At room temperature, Au0.08W0.92 (Im-3m) has an ML-estimated Young's modulus of 390 GPa.